# ML estimates for real and hypothetical materials

* AgAlTeSe (Cc), at 300 K: ML-r2SCAN+rVV10 monoisotopic lattice thermal conductivity 0.93 W m⁻¹ K⁻¹
* Ra₄CaHf₅O₁₅ (R3̄m), at 300 K: ML-r2SCAN monoisotopic lattice thermal conductivity 4.3 W m⁻¹ K⁻¹
* CsSbO3 (P-421c), temperature: 300: ML-r2SCAN average lattice thermal conductivity κL at room temperature without isotope scattering (Boltzmann transport equation, r2SCAN) 1.10 W m⁻¹ K⁻¹
* KCdAs (P4/nmm), at 300 K: ML-r2SCAN+rVV10 monoisotopic lattice thermal conductivity 2.13 W m⁻¹ K⁻¹
* Ba₅Ra₅In₄Au₄O₂₀F₄ (P2₁/c), at 300 K: ML-r2SCAN monoisotopic lattice thermal conductivity 1.25 W m⁻¹ K⁻¹
* Y₂ScSmO₆ (P2₁/c), at 300 K: ML-r2SCAN monoisotopic lattice thermal conductivity 2.14 W m⁻¹ K⁻¹
* GaAlTeO6 (P42nm), temperature: 300: ML-r2SCAN average lattice thermal conductivity κL at room temperature without isotope scattering (Boltzmann transport equation, r2SCAN) 25.1 W m⁻¹ K⁻¹
* Sr₂TiF₇ (P2₁/c), at 300 K: ML-r2SCAN+U monoisotopic lattice thermal conductivity 1.53 W m⁻¹ K⁻¹
* Ni₃P₂Se₈ (P3̄m1), at 300 K: ML-r2SCAN+rVV10 monoisotopic lattice thermal conductivity 1.75 W m⁻¹ K⁻¹
* KV₆S₈ (P6̄): ML-r2SCAN average lattice thermal conductivity κL at room temperature without isotope scattering (Boltzmann transport equation, r2SCAN) 4.3 W m⁻¹ K⁻¹
* CdZnS2 (P3m1), at 300 K: ML-r2SCAN+rVV10 monoisotopic lattice thermal conductivity 11.0 W m⁻¹ K⁻¹
* Ho₂Hf₂O₇ (Fd3̄m): ML-r2SCAN average lattice thermal conductivity κL at room temperature without isotope scattering (Boltzmann transport equation, r2SCAN) 1.63 W m⁻¹ K⁻¹
* Ag2CdSiTe4 (I-42m): ML-r2SCAN+rVV10 average lattice thermal conductivity κL at room temperature without isotope scattering (Boltzmann transport equation, r2SCAN) 0.82 W m⁻¹ K⁻¹
* K₃NaBe₂F₈ (P3̄m1), at 300 K: ML-r2SCAN monoisotopic lattice thermal conductivity 1.22 W m⁻¹ K⁻¹
* Ba₄SeS₃ (Pmm2), temperature: 300: ML-r2SCAN+rVV10 average lattice thermal conductivity κL at room temperature without isotope scattering (Boltzmann transport equation, r2SCAN) 4.5 W m⁻¹ K⁻¹
* copper tungstate (CuWO₄) (C2/c), at 300 K: ML-r2SCAN+rVV10 monoisotopic lattice thermal conductivity 7.0 W m⁻¹ K⁻¹
* SrBi2SnS6 (R3), at 300 K: ML-r2SCAN+rVV10 monoisotopic lattice thermal conductivity 1.09 W m⁻¹ K⁻¹
* Be₄Si₃SnSb₆P₂ (P2/m): ML-r2SCAN average lattice thermal conductivity κL at room temperature without isotope scattering (Boltzmann transport equation, r2SCAN) 21.3 W m⁻¹ K⁻¹
* bismuth sulfide (Bi₂S₃) (R3̄m), at 300 K: ML-r2SCAN+rVV10 monoisotopic lattice thermal conductivity 2.70 W m⁻¹ K⁻¹
* Mn₂VO₃(PO₄) (Cm), at 300 K: ML-r2SCAN+U monoisotopic lattice thermal conductivity 2.69 W m⁻¹ K⁻¹
* InGa₂AlS₆ (P1̄), temperature: 300: ML-r2SCAN average lattice thermal conductivity κL at room temperature without isotope scattering (Boltzmann transport equation, r2SCAN) 3.4 W m⁻¹ K⁻¹
* Ba₁₀Hf₂Ti₃Se₂₅ (P4mm), at 300 K: ML-r2SCAN+rVV10 monoisotopic lattice thermal conductivity 0.84 W m⁻¹ K⁻¹
* HfTiSb₂O₈ (P1̄), at 300 K: ML-r2SCAN+U monoisotopic lattice thermal conductivity 3.5 W m⁻¹ K⁻¹
* Ag₂GaAlO₄ (C2/m), temperature: 300: ML-r2SCAN average lattice thermal conductivity κL at room temperature without isotope scattering (Boltzmann transport equation, r2SCAN) 26.1 W m⁻¹ K⁻¹
* PaCl₃ (Cmcm): ML-r2SCAN+rVV10 average lattice thermal conductivity κL at room temperature without isotope scattering (Boltzmann transport equation, r2SCAN) 3.4 W m⁻¹ K⁻¹
* Cu₃Ge₅P₆ (I4̄3m): ML-r2SCAN+rVV10 average lattice thermal conductivity κL at room temperature without isotope scattering (Boltzmann transport equation, r2SCAN) 1.02 W m⁻¹ K⁻¹
* Rb₂PtC₂ (P3̄m1), temperature: 300: ML-r2SCAN average lattice thermal conductivity κL at room temperature without isotope scattering (Boltzmann transport equation, r2SCAN) 7.0 W m⁻¹ K⁻¹
* KTlCu₆S₄ (Cmcm), at 300 K: ML-r2SCAN+rVV10 monoisotopic lattice thermal conductivity 0.67 W m⁻¹ K⁻¹
* LaNiB₃O₇ (Cmme), at 300 K: ML-r2SCAN+U monoisotopic lattice thermal conductivity 11.1 W m⁻¹ K⁻¹
* MgHfS₂ (P3m1), temperature: 300: ML-r2SCAN+rVV10 average lattice thermal conductivity κL at room temperature without isotope scattering (Boltzmann transport equation, r2SCAN) 15.8 W m⁻¹ K⁻¹
* calcium magnesium silicide (CaMgSi) (P2₁/m), temperature: 300: ML-r2SCAN+rVV10 average lattice thermal conductivity κL at room temperature without isotope scattering (Boltzmann transport equation, r2SCAN) 5.8 W m⁻¹ K⁻¹
* MgZn₄Se₅ (P3m1): ML-r2SCAN average lattice thermal conductivity κL at room temperature without isotope scattering (Boltzmann transport equation, r2SCAN) 12.9 W m⁻¹ K⁻¹